Task: estimate the ML-r2SCAN+rVV10 shifted to the HSE06 gap result for monoclinic Rb2K3NaBr6 (C2/m, no. 12).
Answer: α at 589 nm (direct transitions only) 0.0 per μm

Q: What does ML-r2SCAN meta-GGA give for CuZnAuO4 (Imma) (at 300 K)?
A: The median free path ℓ of the phonons that carry heat is 91 nm.

Q: What does ML-r2SCAN meta-GGA give for a V_N^× center in orthorhombic Ba3GaN3 (Cmcm, no. 63)?
A: The vacancy-induced Δμ_tot is -0.005 Bohr magnetons.

Q: What does ML-r2SCAN with HSE06 band edges give for F on As's site in CaMg3Cd2As3F3 (Imm2) (in the growth that favours it most) (remark: further charges may be stable)?
A: The charge-state +2 formation energy (E_F at the VB maximum) is 0.30 eV.

Q: What does ML-r2SCAN+rVV10 shifted to the HSE06 gap give for trigonal Cs3H2I (P-3m1, no. 164)?
A: The double refraction for 589 nm light is 0.0081.

Task: estimate the ML-r2SCAN+rVV10 result for MgGe2Bi2 (P3).
Answer: abs. cross section per particle volume (small sphere in water, 400–700 nm) 8.75 μm²/μm³

Q: What does ML-r2SCAN meta-GGA give for SrPbAl2O6 (R3)?
A: The E_form (SOC) is -2.50 eV per atom.

Task: estimate the ML-r2SCAN meta-GGA result for orthorhombic ZrMo2C3 (Immm, no. 71).
Answer: longitudinal wave speed c_L 8.40 km s⁻¹

Task: estimate the ML-r2SCAN meta-GGA result for monoclinic Mn2Pd2Pt (P21/m, no. 11).
Answer: DOS at the Fermi level 0.377 per eV per atom

Task: estimate the ML-r2SCAN+SOC result for orthorhombic BaZrSi2PbO9 (Cmmm, no. 65).
Answer: r2SCAN band gap with spin-orbit coupling 2.51 eV

Q: What does ML-r2SCAN+rVV10 give for triclinic HfPa2Br2Cl4 (P-1, no. 2)?
A: The electron DOS effective mass is 7.4 m_e.

Task: estimate the ML-r2SCAN meta-GGA result for Li30V3In5Cu2 (P-3m1).
Answer: 450 nm reflectance 57.2 %

Task: estimate the ML-r2SCAN meta-GGA result for orthorhombic Ca2Ni2Mg (Immm, no. 71).
Answer: lowest-energy plasmon 8.5 eV

Q: What does ML-r2SCAN meta-GGA give for rhombohedral Ag3Bi3ZrS8 (R-3m, no. 166)?
A: The Poisson's ratio is 0.356.

Q: What does ML-r2SCAN+U give for hexagonal MnHg3MoPtO10 (P-62m, no. 189)?
A: The largest spin magnetic moment in an atom-centered sphere is 2.56 Bohr magnetons.

Q: What does ML-r2SCAN meta-GGA give for orthorhombic Mo10Re2CaSi (Pmma, no. 51)?
A: The calculated density is 10.2 g/cc.